Mg2Al4ZnGa4Co in Cmcm by ML-DFT-r2SCAN => elastic modulus c12 50 GPa
monoclinic Sc3Cr6Ni29Ge8Ir4 in C2/m by ML-DFT-r2SCAN => elastic modulus c12 134 GPa
cubic AgZn4In in F-43m by ML-DFT-r2SCAN => density ρ 8.13 g cm⁻³
monoclinic Cs3Rb2Sc2TlF12 in C2/m by ML-r²SCAN shifted to the HSE06 gap => direct-transition absorption onset at α = 10 × 10⁴ cm⁻¹ 6.80 eV
triclinic Rb4Li2BPtF13 in P-1 by ML-r²SCAN shifted to the HSE06 gap => real refractive index (589 nm) 1.49
monoclinic HgV2O6 in C2/c by ML-DFT-r2SCAN => longitudinal elastic wave velocity (vl) 3.76 km s⁻¹
tetragonal Y2NiO4 in I4/mmm by ML-DFT-r2SCAN => bandwidth of the spin-wave dispersion 202 meV
monoclinic Hf4Ta2Ge6Ru7W5 in P2_1/m by ML-DFT-r2SCAN => volume per atom 15.9 Å³ per atom
Sr7V8N24 in P4bm by ML-DFT-r2SCAN => density ρ 4.16 g cm⁻³
monoclinic Ba2Ir2Si2B in C2/m by ML-DFT-r2SCAN => first (lowest) plasmon energy 12.2 eV
tetragonal GeRu2RhB in P4/mmm by ML-DFT-r2SCAN => luminous transmittance of a 10 nm thick film 15.2 %
monoclinic Ga2Zr2O7 in C2/m by ML-r²SCAN + spin-orbit coupling => conduction-band spin splitting Δc 0.0 meV
NaTe2 in Pbca by ML-DFT-r2SCAN => TD derived from the average phonon frequency 183 K
Fe14CoIr in Cmmm by ML-DFT-r2SCAN => elastic modulus c33 285 GPa
monoclinic AgHg2GaS4 in P2, neutral vacancy on the Ag sublattice by ML-DFT-r2SCAN => M_tot(with vacancy) − M_tot(pristine) -0.002 μB
amorphous Si75Ba25 oxynitride with 26% N by ML-r²SCAN with HSE06's shift (remark: a learned potential made the glass; this method failed a lab check) => optical constant n at 633 nm 1.698
monoclinic BaCa2Ga2 in C2/m by ML-DFT-r2SCAN => plasma frequency along the direction where it is highest 2.63 eV
SiGe (28.125% Ge)/Si heterojunction, coherently strained to (001)-oriented Ge by ML-HSE06 + spin-orbit coupling => estimated band gap Eg of Si0.71875Ge0.28125 0.548 eV
monoclinic KYCuWO6 in P2_1/m by ML-DFT-HSE06 => estimated minimum vertical gap between the valence and conduction bands 3.75 eV
TaMn14Ag in P4/mmm by ML-DFT-r2SCAN => reflectance at a wavelength of 650 nm 50.7 %
trigonal KBaCu4Bi2 in P3 by ML-DFT-r2SCAN => Q_LSP (−ε′/ε″) at 633 nm 0.03
tetragonal SrMgInSn in P4/mmm by ML-DFT-r2SCAN => λ × ρ0 15.8 ×10⁻¹⁶ Ω m²
triclinic Bi2AlO2BrCl4 (010) in P-1, from the bulk band edges by ML-DFT-HSE06 => electron affinity 4.40 eV
BaNb7O9(001)/CoGa(110) stack by ML-r²SCAN+rVV10 => contact potential difference -2.15 eV